Surrogate-model predictions for real and hypothetical materials (not calculations)

We ran ML-r2SCAN+rVV10 on the (100) surface of BaO4SrZr (space group No. 107) (from the bulk band edges) and found that its valence band maximum below the vacuum level is 4.42 eV. We ran ML-DFT (r2SCAN) on the (001) surface of Bi4Cu3Ga3Mo3O21 (space group No. 14) (from the bulk band edges) and found that its valence band maximum below the vacuum level is 5.36 eV. When the (211) surface of Mo3O12Pr2 (space group No. 60) (from the bulk band edges) is calculated with ML-DFT (r2SCAN) (remark: 4f levels left out), the valence band maximum below the vacuum level is 8.19 eV. We ran ML-hybrid DFT (HSE06) on the (110) surface of InRb3Si4 (space group No. 59) (from the bulk band edges) and found that its valence band maximum below the vacuum level is 2.28 eV. When the (-111) surface of Sr2V2O7 (space group P-1) (from the bulk band edges) is calculated with ML-DFT (r2SCAN), the valence band maximum below the vacuum level is 7.41 eV. When the (100) surface of Ba2BiAlO5 (space group Cmc21) (from the bulk band edges) is calculated with ML-r2SCAN+rVV10, the valence band maximum below the vacuum level is 4.34 eV. When the (010) surface of BaCaMgSbN (space group Cmc21) (from the bulk band edges) is calculated with ML-hybrid DFT (HSE06), the valence band maximum below the vacuum level is 2.46 eV. When the (10-1) surface of VS4 (space group C2/c) (from the bulk band edges) is calculated with ML-r2SCAN+rVV10, the valence band maximum below the vacuum level is 5.19 eV. When the (0001) surface of BaS6Sb2Sn (space group No. 149) (from the bulk band edges) is calculated with ML-DFT (r2SCAN), the valence band maximum below the vacuum level is 4.15 eV. We ran ML-hybrid DFT (HSE06) on the (001) surface of Ag4O8TeU (space group No. 70) (from the bulk band edges) and found that its valence band maximum below the vacuum level is 6.46 eV. We ran ML-DFT (r2SCAN) on the (21-30) surface of NaCe9Al4S20 (space group P31m) (from the bulk band edges) and found that its valence band maximum below the vacuum level is 4.31 eV. We ran ML-hybrid DFT (HSE06) on the (001) surface of Al3As12Ga8Tl (space group No. 121) (from the bulk band edges) and found that its valence band maximum below the vacuum level is 5.05 eV. We ran ML-hybrid DFT (HSE06) on the (100) surface of FeLi2O4V (space group No. 119) (from the bulk band edges) and found that its valence band maximum below the vacuum level is 4.34 eV. When the (100) surface of GeLi2N2 (space group No. 14) (from the bulk band edges) is calculated with ML-hybrid DFT (HSE06), the valence band maximum below the vacuum level is 4.80 eV. We ran ML-hybrid DFT (HSE06) on the (100) surface of NiSbTm (space group No. 216) (from the bulk band edges) (remark: 4f levels left out) and found that its valence band maximum below the vacuum level is 3.71 eV. We ran ML-hybrid DFT (HSE06) on the (10-1) surface of O16Sn7Ti (space group No. 5) (from the bulk band edges) and found that its valence band maximum below the vacuum level is 8.91 eV. When the (21-31) surface of O3SnZn (space group No. 167) (from the bulk band edges) is calculated with ML-hybrid DFT (HSE06), the valence band maximum below the vacuum level is 8.41 eV. We ran ML-r2SCAN+rVV10 on the (021) surface of LiClO4 (space group Cmcm) (from the bulk band edges) and found that its valence band maximum below the vacuum level is 8.66 eV. We ran ML-hybrid DFT (HSE06) on the (110) surface of As6Sn2Sr5 (space group No. 55) (from the bulk band edges) and found that its valence band maximum below the vacuum level is 2.41 eV. When the (110) surface of Cl2Nd2O8Zr3 (space group No. 60) (from the bulk band edges) is calculated with ML-hybrid DFT (HSE06) (remark: 4f levels left out), the valence band maximum below the vacuum level is 7.94 eV. When the (310) surface of F6H4O4PSb (space group No. 15) (from the bulk band edges) is calculated with ML-DFT (r2SCAN), the valence band maximum below the vacuum level is 9.24 eV. When the (001) surface of BeMg3Te4 (space group No. 121) (from the bulk band edges) is calculated with ML-r2SCAN+rVV10, the valence band maximum below the vacuum level is 6.55 eV. When the (111) surface of GaO8Sr4Ta (space group No. 65) (from the bulk band edges) is calculated with ML-hybrid DFT (HSE06), the valence band maximum below the vacuum level is 5.00 eV. When the (010) surface of CuSeO3 (space group Pbca) (from the bulk band edges) is calculated with ML-hybrid DFT (HSE06), the valence band maximum below the vacuum level is 7.65 eV.